# Estimates from a network trained on simulations for known or invented materials (not simulated directly)

Q: What does ML-DFT-r2SCAN give for amorphous SrO0.667N0.222 (remark: a learned potential made the glass)?
A: The zero-frequency dielectric constant is 15.5.

Task: estimate the ML-DFT-r2SCAN result for a-ZrO2 with an AuPt metal gate (remark: a learned potential made the glass).
Answer: work of separation with slabs frozen at the interface geometry 0.98 J m⁻²

Q: What does ML-DFT-HSE06 give for Os3GeO8 in P2/m, #10?
A: The formation enthalpy is -1.11 eV atom⁻¹.

Task: estimate the ML model of a learned potential result for amorphous Ge58Sb42 (at.%).
Answer: density ρ 5.37 g/cm³